All values below are estimates from a machine-learned model of what the named method would give, not calculations or measurements. Some random noise has been added.

For an interface between TiIr and Si(100) containing a single Se atom replacing Si (remark: an idealized interface), the segregation energy (final minus initial energy as the dopant leaves the semiconductor interior for the best interface site) expected from ML-estimated r2SCAN is -2.14 eV.
Based on ML-estimated r2SCAN+rVV10, the relaxed work of separation for an interface holding an amount of Mg equivalent to 0.75 ML between NiAl(110) and WB(112) (remark: this method has passed no lab check, and failed one on pairs that react) is estimated at about 2.4 J m-2.
The predicted Eb (neutral defects, positive = bound) for a ruthenium–chromium defect pair (Ru_{i}–Cr_{Si}) in 3C-SiC, using ML-estimated HSE06, is 2.46 eV.
If you need the binding energy (positive if they attract) (between neutral defects) for B on Al's site next to Br on As's site in zinc-blende AlAs (F-43m), ML-estimated HSE06 gives about 0.6 eV.
If you need the interfacial dopant segregation energy for an interstitial Ta atom at the ZrB12 (relaxed from COD 8100741)/Si(110) interface (remark: an idealized interface), ML-estimated r2SCAN gives -2.31 eV.
For reference, the ML-estimated r2SCAN relaxed film-substrate work of separation for an interface holding a sheet density of 9.3e14 F atoms per cm² between Nb(110) and Ti2N(111) (remark: not checked against measurements) is 0.43 J m-2.
ML-estimated HSE06 predicts the full dissociation energy (cost of separating the cluster into a vacancy and individual dopants, all neutral) for the vacancy-centred Al2PV cluster in diamond cubic Si (Fd-3m) to be 4.1 eV.
For diamond-cubic Ge (Fd-3m) containing interstitial Cr attached to the vacancy-centred Se4V cluster, ML-estimated HSE06 gives the incremental binding energy (separate cluster and interstitial minus the combined complex, all neutral) as 1.2 eV.
Checked the ML-estimated r2SCAN segregation energy per dopant atom for one Zn atom in an interstitial position at the interface that SiGe(100) forms with ErAs (remark: an idealized interface) and got -3.43 eV.
As for a substitutional Be atom at the interface of Si(111) with an overlayer of Rh (remark: an idealized interface), the bulk-to-interface transfer energy (dopant energy at the best interface site minus that in the semiconductor) with ML-estimated r2SCAN comes out at about -1.9 eV.
In this work, the binding energy (positive if they attract) (between neutral defects) for Au on Si's site next to Sc on Si's site in diamond cubic Si (Fd-3m) at the ML-estimated HSE06 level is 1.2 eV.
ML-estimated HSE06 total complex binding energy (summed formation energies of the neutral constituents minus that of the neutral cluster) for a single Bi2Zn2V defect in diamond-cubic germanium: 5.6 eV.
